Crystal & Symmetry & Case & Theory & Remark & Result \\
\hline
largely disordered CrZr on amorphous HfO2 with 2 O/nm² between them & - & - & ML-r2SCAN & a learned potential made the glass; this method failed a lab check & effective work function 3.56 eV \\
amorphous Sb90Ta10 oxynitride with 33% N & - & - & ML-r2SCAN & a learned potential made the glass & formation energy per atom (ΔE$_f$) -1.29 eV per atom \\
Au$_8$Pd$_4$Ca & #139 & (105) surface plane & ML-r2SCAN & - & surface formation energy 1.09 J/m2 \\
In$_2$O$_3$ (indium(III) oxide) & #12 & carbon dopant on an oxygen site ($\mathrm{C_{O}}$) & ML-HSE06 & further charges may be stable & acceptor ionization energy (0/1-) 2.63 eV \\
NbCaF$_7$ & #11 & - & ML-r2SCAN & - & static dielectric constant ε$_0$ 10.4 \\
TeO$_3$ (0001)/Na$_2$Se (111) heterostructure & - & - & ML-r2SCAN+rVV10 with HSE06 band edges & - & valence-band offset (TeO$_3$ minus Na$_2$Se) -1.92 eV \\
Ba$_2$V$_2$O$_7$ (barium pyrovanadate) & #12 & vanadium antisite on the barium site, in the growth limit that most favours this defect & ML-r2SCAN with HSE06 band edges & further charges may be stable & energy of defect formation with the Fermi level at the gap centre 1.00 eV \\
Pt3Mo on amorphous Al2O3 with 2 O/nm² between them & - & - & ML-r2SCAN & a learned potential made the glass; this method failed a lab check & effective work function 5.28 eV \\
NiV$_2$O$_6$ (nickel metavanadate) & #14 & - & ML-r2SCAN+U & - & formation energy per atom -2.06 eV per atom \\
HfV2AlC2 & P63/mmc & - & ML-r2SCAN & - & electrical resistivity at 300 K 19.6 micro-ohm cm \\
Bi$_5$B$_5$Se$_4$S$_6$O$_5$ & #129 & - & ML-HSE06 & - & electronic dielectric constant 8.7 \\
AgAlO$_2$ (silver aluminum oxide) & #132 & - & ML-r2SCAN & - & estimated band gap 1.50 eV \\
bilayer BiSe2O5(OH) & - & - & ML-r2SCAN+rVV10 & this method failed a lab check & energy per unit area required to separate the layers 0.300 J/m2 \\
Ir$_6$Mn$_6$Zn & #71 & (114) surface plane & ML-r2SCAN & - & vacuum work function 4.69 eV \\
CaTa$_4$O$_{11}$ (11-20)/HoN (100) heterostructure & - & - & ML-r2SCAN+rVV10 with HSE06 band edges & 4f levels left out & valence-band offset (CaTa$_4$O$_{11}$ minus HoN) -2.72 eV \\
Hg$_3$BaI$_6$Br$_2$ & #146 & - & ML-HSE06 & - & estimated band gap 2.91 eV \\
O in the Al matrix (T = 550 K) & - & - & ML-r2SCAN & - & grain boundary segregation free energy -0.33 eV \\
amorphous Si53Al39Ca8 oxide & - & - & ML-r2SCAN & a learned potential made the glass & zero-frequency dielectric constant 5.81 \\
Al$_2$Ti$_6$Ge$_4$Te$_6$Se$_5$ & #14 & - & ML-r2SCAN+rVV10 & - & estimated band gap 0.00 eV \\
1L-InSe/Ti (10-10) interface & - & - & ML-r2SCAN+rVV10 & - & work of separation without relaxation 5.31 J/m2 \\
Bi (0001) on top of Y$_2$SiO$_5$ (−111) (X2 oxyorthosilicate structure) & - & - & ML-r2SCAN+rVV10 & this method failed a lab check & reversible work per unit area to separate the interface into two free surfaces 0.42 J/m2 \\
amorphous Ti$_{0.7}$Ga$_{0.3}$O$_{1.85}$/4H-SiC & - & - & ML-r2SCAN with hybrid band edges & a learned potential made the glass; this method failed a lab check & CBO (Ti$_{0.7}$Ga$_{0.3}$O$_{1.85}$ relative to 4H-SiC) -0.16 eV \\
CrP$_{15}$ & #2 & silicon dopant on a phosphorus site ($\mathrm{Si_{P}}$), in the growth limit that most favours this defect & ML-r2SCAN+rVV10 with HSE06 band edges & further charges may be stable & energy of defect formation with the Fermi level at the gap centre 0.99 eV \\
Sb (antimony) & #166 & dilute V solute & ML-r2SCAN+rVV10 & - & impurity solution energy relative to its pure element 1.04 eV \\
InAg5Cl21 & C2/m & - & ML-r2SCAN+rVV10 & - & formation energy per atom -0.60 eV per atom \\
HfLaAgSe$_4$ & #91 & (110) surface plane & ML-r2SCAN & - & VBM depth below vacuum 5.48 eV \\
Fm-3m LaTe(100) on P42/mmc PtS(101) & - & - & ML-r2SCAN+rVV10 with HSE06 band edges & this method failed a lab check & electron barrier height 0.66 eV \\
Co (0001) on top of ZnF$_2$ (110) (rutile structure) & - & - & ML-r2SCAN+rVV10 with HSE06 band edges & - & electron barrier height 1.70 eV \\
Ni$_3$Al$_5$Sc$_2$Y$_2$ & #187 & - & ML-PBEsol & - & electrical resistivity at 300 K 39.2 micro-ohm cm \\
Ag$_3$Pd & #65 & (010) surface plane & ML-r2SCAN & - & r2SCAN-calculated hydrogen adsorption energy ΔE_H -0.08 eV \\
Al$_2$Cu$_3$Y & #194 & (11-20) surface plane & ML-r2SCAN & - & vacuum work function 4.12 eV \\
amorphous hafnium-gallium-arsenic (26 at.% Hf, 9 at.% Ga and 65 at.% As) & - & - & ML-r2SCAN+rVV10 & a learned potential made the glass & Young's modulus 69 GPa \\